Estimates for ideal, clean interfaces

crystal & method & remark & W$_{sep}$ [J/m^2] \\
\hline
cubic GeTe(110) grown on tetragonal CuInSe$_2$(103) & ML-estimated r2SCAN+rVV10 & - & 0.55 \\
C2/m Ni3Sn4(100) on C2/c Cu6Sn5(110) & ML-estimated r2SCAN+rVV10 & - & 2.47 \\
tetragonal Sn(100) grown on cubic ScAs(100) & ML-estimated r2SCAN+rVV10 & - & 0.85 \\
rhombohedral KHoS$_2$(10-14) grown on fluorite ThO$_2$(110) & ML-estimated r2SCAN+rVV10 & - & 1.19 \\
rhombohedral RbSmO$_2$(10-14) grown on SiC(110) [F-43m] & ML-estimated r2SCAN+rVV10 & - & 1.25 \\
P63mc CdBr2(0001) on Fm-3m HgF2(111) & ML-estimated r2SCAN+rVV10 & - & 0.37 \\
Fd-3m LuIr2(100) on R-3 SbI3(10-11) & ML-estimated r2SCAN+rVV10 & this method failed a lab check: work of separation & 1.72 \\
bcc Mo(110) grown on cubic ZnS(100) & ML-estimated r2SCAN+rVV10 & this method failed a lab check: work of separation & 2.54 \\
monoclinic Ta$_6$S(001) grown on cubic Sc$_3$InN(110) & ML-estimated r2SCAN+rVV10 & - & 3.29 \\
tetragonal CoSn$_2$(110) grown on tetragonal KN$_3$(112) & ML-estimated r2SCAN+rVV10 & this method failed a lab check: work of separation & 0.36 \\
orthorhombic GeSe(100) grown on rhombohedral Sr$_2$NI(10-11) & ML-estimated r2SCAN+rVV10 & - & 0.33 \\
rhombohedral Ti$_5$Al$_2$C$_3$(0001) grown on orthorhombic CaTiO$_3$(100) & ML-estimated r2SCAN+rVV10 & this method failed a lab check: work of separation & 2.94 \\
tetragonal Pt$_3$Ge(211) grown on hexagonal Nb$_2$GaC(0001) & ML-estimated r2SCAN+rVV10 & - & 5.11 \\
Pm-3m FeNi3(111) on Fd-3m ZnGa2O4(100) & ML-estimated r2SCAN+rVV10 & this method failed a lab check: work of separation & 2.23 \\
tetragonal CuBSe$_2$(101) grown on cubic ZnSe(110) & ML-estimated r2SCAN+rVV10 & - & 0.65 \\
tetragonal Y$_2$BiO$_2$(103) grown on tetragonal Bi$_2$O$_2$Se(103) & ML-estimated r2SCAN+rVV10 & this method failed a lab check: work of separation & 1.7 \\
Co(0001) on HfGeO4(001) (scheelite structure) & ML-estimated r2SCAN+rVV10 & this method failed a lab check: a work of adhesion's change between two substrates & 1.23 \\
monoclinic MgV$_2$O$_6$(001) grown on orthorhombic KAuO$_2$(001) & ML-estimated r2SCAN+rVV10 & - & 0.33 \\
trigonal MgI$_2$(0001) grown on rhombohedral SrZrN$_2$(10-14) & ML-estimated r2SCAN+rVV10 & - & 0.33 \\
cubic ZrB$_{12}$(111) grown on MAX-phase Ti$_2$GaN(0001) & ML-estimated r2SCAN+rVV10 & - & 8.41 \\
CsCl-type TmTl(100) grown on cubic La(100) & ML-estimated r2SCAN+rVV10 & - & 2.43 \\
scheelite CaWO$_4$(101) grown on orthorhombic KCuO$_2$(110) & ML-estimated r2SCAN+rVV10 & - & 0.89 \\
orthorhombic CoGe$_2$(110) grown on CrB-type TaB(010) & ML-estimated r2SCAN+rVV10 & - & 4.72 \\
rhombohedral RbTbSe$_2$(0001) grown on cubic Na$_2$Se(111) & ML-estimated r2SCAN+rVV10 & - & 0.46 \\